ML estimates.

Rb<sub>2</sub>Li<sub>3</sub>GaO<sub>4</sub> [Ibam] was studied in ML-r²SCAN, where its electron polaron mass equals 0.78 m_e.